Compound, Theory, Remark, per-atom formation energy [eV per atom]
amorphous 71SiO2·23GeO2·6ZrO2, ML-r²SCAN+rVV10, a learned potential made the glass, -2.7